| compound | symmetry | method | surface energy [J/m2] |
|---|---|---|---|
| ScPbB(10-10) slab | #164 | ML-r²SCAN | 1.03 |
| NASICON-type BaZr4(PO4)6(02-21) slab | - | ML-r²SCAN | 1.07 |